Learned estimates of DFT results (not calculations)

Crystal, Symmetry, Theory, Birefringence Δn
MgPr₂O₄, "Pnma, no. 62", "ML-r2SCANh, of the electrons alone, at long wavelengths", 0.051
WN₂, "P6₃/mmc, no. 194", "ML-r2SCAN, of the electrons alone, at long wavelengths", 0.399
CaCu4O5, Pmmn, "ML-HSE06, on the structure from r2SCAN+U, of the electrons alone, at long wavelengths", 0.559
MgTiN2, R-3m, ML-HSE06, 0.649